Machine-learning estimates, not calculations

monoclinic ZrO2, Se_O–V_O complex, q = 0; ML-estimated r2SCAN; migration enthalpy 2.78 eV
HfZrO4 (space group Pc), In on Zr's site next to interstitial N, an ordered alloy; estimated HSE06; energy gain upon In_Zr(-1) + N_i(+1) → In_Zr–N_i(0) 0.43 eV
bulk 2H-MoS2, Ca on Mo's site next to interstitial Co; surrogate HSE06; energy lowering upon pairing, Ca_Mo(-2) + Co_i(+1) → Ca_Mo–Co_i(-1) 1.12 eV
bulk 2H-WSe2, interstitial Cu atom next to interstitial Cu; surrogate HSE06; fixed-charge binding energy for Cu_i(0) + Cu_i(0) → Cu_i–Cu_i(0) 0.5 eV
cubic CdTe, Cd vacancy and a single Ta atom replacing Cd on neighbouring sites; ML-HSE06; energy gain upon Ta_Cd(+1) + v_Cd(0) → Ta_Cd–v_Cd(+1) 0.18 eV
monoclinic HfO2, nearest-neighbour configuration of Li substituting for Hf and an extra Li atom between lattice sites; ML-estimated HSE06 (remark: shallow levels aren't counted); thermodynamic charge transition level (0/-2) from the valence band 1.44 eV
4H-SiC (space group P63mc), Na_i interstitial beside In substituting for Si; ML-predicted HSE06; binding energy with pair and constituents neutral 3.45 eV
wurtzite ZnO, Si at a site normally held by Zn and one Ta atom in place of a host Zn atom side by side; ML-predicted HSE06 (remark: shallow levels aren't counted); +5/+4 transition level relative to the CBM (downward) 1.3 eV
zinc-blende GaP (space group F-43m), complex of substitutional Cd on the Ga sublattice and a Be atom at an interstitial site; ML-HSE06; binding energy (positive if they attract) (Fermi level at mid-gap) 1.12 eV
AlN, interstitial Pt atoms [+2], wurtzite; ML-r2SCAN; migration barrier 1.79 eV
α-Al2O3 (space group R-3c), first-neighbour pair formed by a single Fe atom replacing Al and the Be-on-Al substitution; ML-HSE06 (remark: shallow levels aren't counted); ε(-2/-3) referenced to the valence band edge 7.97 eV
zinc-blende GaSb, mobile interstitial Au [+1]; ML-estimated HSE06; long-range migration barrier 0.34 eV
CaF2 (space group Fm-3m), Mn replacing a Ca atom beside I in place of one F atom; surrogate HSE06; association energy for I_F(-1) + Mn_Ca(-1) → I_F–Mn_Ca(-2) 1.21 eV
TiO2, +3 state of diffusing As interstitials, rutile; ML-estimated r2SCAN; activation energy for migration 1.3 eV
β-Ga2O3, In_Ga-Sb_Ga complex; surrogate HSE06 (remark: shallow levels aren't counted); ε(+2/0) referenced to the valence band edge 3.37 eV
α-quartz SiO2, Ge_Si-Be_i pair; ML-HSE06; binding energy (positive if they attract) (Ge_Si(0) + Be_i(+2) → Ge_Si–Be_i(+2)) 0.1 eV
wurtzite BeO, Li interstitial directly beside Si on the Be sublattice; ML-predicted HSE06; binding energy with pair and constituents neutral 1.63 eV
SrTiO3 (space group I4/mcm), Zn migration by the interstitial mechanism, tetragonal, charge 0; ML-r2SCAN; rate-limiting migration barrier 1.1 eV
diamond, complex of a copper atom occupying a carbon site and tin on the carbon site; ML-predicted HSE06 (remark: shallow levels aren't counted); +1/0 thermodynamic level below the CBM 4.15 eV
germanium, H_i-K_i pair; ML-HSE06; binding energy of the pair in charge state 0 0.82 eV
sinoite (Si2N2O), In substituting for Si next to a Na atom occupying a Si site; ML-estimated HSE06 (remark: shallow levels aren't counted); location of ε(0/-1) above the valence band edge 1.42 eV
zinc-blende GaAs, vacancy-assisted C on As sites (with V_As) in the 0 charge state; estimated HSE06; migration barrier 2.62 eV
rhombohedral LaAlO3, substitutional Sb on the Al site and a single Y atom replacing Al side by side; ML-HSE06; pair binding energy (Sb_Al(0) + Y_Al(0) → Sb_Al–Y_Al(0)) 0.11 eV
ZnTe (space group F-43m), In migration by the interstitial mechanism, zinc-blende, charge +3; estimated r2SCAN; migration barrier 1.08 eV